# Output of a DFT surrogate for known or invented materials (not calculations)

## K₄TlBi₃ [P2₁/c, #14]
ML-r²SCAN+rVV10 results
rigidity modulus: 7.9 GPa